Surrogate-model predictions

Calculations on the monoclinic Ta2Te3(20-1)/rhombohedral MgAl2Se4(0001) interface with ML-estimated r2SCAN+rVV10 (remark: this method failed a lab check: work of separation) yield a work of separation of 0.22 J/m².

With ML-estimated r2SCAN+rVV10, we obtain for the orthorhombic Ni2Si(101)/orthorhombic IrGe(101) interface a work of separation of 4.05 J/m².

Calculations on the cubic Cu(110)/hexagonal BN(0001) interface with ML-estimated r2SCAN+rVV10 (remark: this method failed a lab check: work of separation) yield a work of separation of 0.47 J/m².

With ML-estimated r2SCAN+rVV10, we obtain for the orthorhombic ScSi(010)/cubic NdHg(110) interface a work of separation of 1.82 J/m².

Calculations on the cubic LuPd(100)/monoclinic TaSe3(001) interface with ML-estimated r2SCAN+rVV10 yield a work of separation of 2.87 J/m².

With ML-estimated r2SCAN+rVV10, we obtain for the orthorhombic NdRhO3(100)/orthorhombic BaSiN2(010) interface a work of separation of 1.17 J/m².

Calculations on the trigonal Ge2As2Te5(0001)/trigonal La2O2S(0001) interface with ML-estimated r2SCAN+rVV10 yield a work of separation of 0.4 J/m².

Calculations on Fm-3m CoSi2(111) on P63/mmc Cr2AlC(0001) with ML-estimated r2SCAN+rVV10 yield a work of separation of 4.51 J/m².

With ML-estimated r2SCAN+rVV10, we obtain for I4/mmm Pr2O2Te(101) on Pnma SrGd2O4(100) a work of separation of 1.07 J/m².

Calculations on Pm-3m ThRh3(100) on I4/mcm SrS2(112) with ML-estimated r2SCAN+rVV10 (remark: this method failed a lab check: work of separation) yield a work of separation of 3.18 J/m².

Calculations on the tetragonal TiSb2(101)/cubic TmTl(111) interface with ML-estimated r2SCAN+rVV10 yield a work of separation of 2 J/m².

Calculations on the cubic Cu(111)/trigonal Ti3O(0001) interface with ML-estimated r2SCAN+rVV10 yield a work of separation of 4.06 J/m².

With ML-estimated r2SCAN+rVV10, we obtain for C2/m CuAl(10-1) on P-6m2 ZrTe(11-20) a work of separation of 1.94 J/m².

Calculations on Fm-3m PrH2(110) on Pm-3m YMg(110) with ML-estimated r2SCAN+rVV10 yield a work of separation of 1.68 J/m².

Calculations on the tetragonal CdSnAs2(110)/tetragonal PbBrF(001) interface with ML-estimated r2SCAN+rVV10 yield a work of separation of 0.29 J/m².

With ML-estimated r2SCAN+rVV10, we obtain for the W(110) [Im-3m]/tetragonal MoO2(100) interface a work of separation of 3.27 J/m².

With ML-estimated r2SCAN+rVV10, we obtain for the cubic GaP(100)/tetragonal ZnGa2Se4(100) interface a work of separation of 0.68 J/m².

With ML-estimated r2SCAN+rVV10, we obtain for Pd(001) deposited on V-terminated VB2(0001) (remark: this method has passed no lab check, and failed one on pairs that react) a work of separation of 5.62 J/m².

With ML-estimated r2SCAN+rVV10, we obtain for the hexagonal WS2(0001)/rhombohedral RbNdS2(0001) interface a work of separation of 0.21 J/m².

With ML-estimated r2SCAN+rVV10, we obtain for V(110) deposited on WO3(010) (remark: this method failed a lab check: a work of adhesion's change between two substrates) a work of separation of 2.99 J/m².

With ML-estimated r2SCAN+rVV10, we obtain for Pbca PdS2(001) on Ibam SiS2(010) a work of separation of 0.28 J/m².

With ML-estimated r2SCAN+rVV10, we obtain for the orthorhombic Cu2ZnSiS4(010)/monoclinic As2Te3(001) interface a work of separation of 0.31 J/m².

Calculations on Fm-3m Pt(100) on P-4m2 AlGaAs2(001) [zincblende (100)] with ML-estimated r2SCAN+rVV10 (remark: this method failed a lab check: work of separation) yield a work of separation of 2.64 J/m².

With ML-estimated r2SCAN+rVV10, we obtain for the cubic Li(100)/hexagonal Re(0001) interface a work of separation of 2.44 J/m².